Estimates for ideal, clean interfaces

According to estimated r2SCAN+rVV10, P-6m2 WC(11-20) on Fd-3m YNi2(110) has a work of separation per unit area of 4.35 J m⁻².
According to estimated r2SCAN+rVV10, TaSi2(0001)/Pt(111) has a work of separation per unit area of 5.43 J m⁻².
According to estimated r2SCAN+rVV10, YPt3(100)/LuPd(111) has a work of separation per unit area of 4.2 J m⁻².
At the estimated r2SCAN+rVV10 level, Pm-3m Ti3AlC(100) on Pmmn Cu3Ge(001) shows a work of separation per unit area of 3 J m⁻².
At the estimated r2SCAN+rVV10 level, Co2MnSi(110)/NbC(100) shows a work of separation per unit area of 2.71 J m⁻².
At the estimated r2SCAN+rVV10 level, a film of Pt(001) on OsO2(101) (remark: this method has passed no lab check, and failed one on pairs that react) shows an interface separation energy of 2.42 J m⁻².
At the estimated r2SCAN+rVV10 level, ThN(100)/YF3(111) (remark: this method failed a lab check: work of separation) shows a work of separation per unit area of 1.19 J m⁻².
At the estimated r2SCAN+rVV10 level, RuAs2(101)/cubic GaN(100) shows a work of separation per unit area of 3.06 J m⁻².
At the estimated r2SCAN+rVV10 level, P-43m Cu3VS4(110) on Pna21 ZnSiN2(010) shows a work of separation per unit area of 1.06 J m⁻².
At the estimated r2SCAN+rVV10 level, YB2(11-20)/Ca3WO6(010) (remark: this method failed a lab check: work of separation) shows a work of separation per unit area of 2.41 J m⁻².
According to estimated r2SCAN+rVV10, P63/mmc Ti3SiC2(10-12) on Im-3m V(100) has a work of separation per unit area of 4.6 J m⁻².
At the estimated r2SCAN+rVV10 level, Gd3BiO3(100)/AlGaAs2(112) [zincblende (110)] shows a work of separation per unit area of 1.33 J m⁻².